| formula | space group | functional | result |
|---|---|---|---|
| C10H12N4O5S2Zn | C2/c | ML-r2SCAN+rVV10 shifted to the HSE06 gap | Abbe's number 20.5 |
| Gd6Bi2ON | Fm-3m | ML-r2SCAN+rVV10 | absorptive part ε_2 of the interband dielectric function averaged from 800 to 2500 nm 27.9 |
| MgTiTeO6 | P21212 | ML-r2SCAN+rVV10 and r2SCAN | unsigned hydrostatic piezo coefficient d_h 0.00 pC/N |
| K2GaF5 | P4/mmm | ML-r2SCAN meta-GGA | electron-polaron binding energy E_b 219 meV |
| BiCl3 | R-3 | ML-r2SCAN+rVV10 shifted to the HSE06 gap | refractive index for 589 nm light polarised normal to the c axis 2.19 |
| SrAuSb2 | Pnma | ML-r2SCAN+rVV10 | ρλ along the most favorable axis 20.1 ×10⁻¹⁶ Ω m² |
| YTaO4 | I41/a | ML-r2SCAN shifted to the HSE06 gap | refractive index n (λ = 589 nm) 2.06 |
| Tl3Y2ScS6 | C2/m | ML-DD-r2SCANH with spin-orbit coupling | difference between the lowest direct and fundamental band gaps (E_dir − E_g) in DD-r2SCANH 0.711 eV |